{"compound": "ErLi2NaI6", "space_group": "C2", "method": "ML-r²SCAN+rVV10", "remark": "4f levels left out", "predicted bandgap [eV]": 3.71}
{"compound": "Cu2Ge", "space_group": "I4/mcm", "system": "neutral Ge vacancy, Ge-rich", "method": "ML-r2SCAN", "energy of formation [eV]": 0.09}
{"compound": "α-B6O(01-12) covered by trigonal neodymium oxyselenide (01-11)", "method": "ML-r²SCAN+rVV10", "remark": "this method failed a lab check", "work of separation [J m-2]": 1.83}
{"compound": "NbSc2NaSe6", "space_group": "Pmna", "method": "ML-r²SCAN+U", "bulk modulus [GPa]": 32.7}
{"compound": "Ru3Bi12InSr12", "space_group": "P2/m", "method": "ML-r2SCAN", "predicted bandgap [eV]": 0.00}
{"compound": "orthorhombic beryllium silicon nitride (010) covered by cubic calcium(111)", "method": "ML-r²SCAN+rVV10", "remark": "this method failed a lab check", "work of separation [J m-2]": 2.10}
{"compound": "indium triphosphide/AlGaN2(10-10) contact", "method": "ML-r2SCAN", "specific interface energy γ_i [J m-2]": 1.69}
{"compound": "In2MgSiN4", "space_group": "I-42m", "system": "Ho_In defect", "method": "an ML model of the study of a defect (r²SCAN, against HSE06's band edges)", "remark": "further charges may be stable", "ΔH_f of the defect at E_F = E_VBM + E_g/2 in its most favorable growth limit [eV]": 0.89}